Formula & Symmetry & Case & Functional & Remark & Formation energy (E$_F$ = E$_g$/2) [eV] \\
\hline
Mg$_2$Ge$_3$O$_8$ & C2/m & O-site N (N$_{\mathrm{O}}$), in the growth that favours it most & ML-r2SCAN with HSE06 band edges & further charges may be stable & 2.81 \\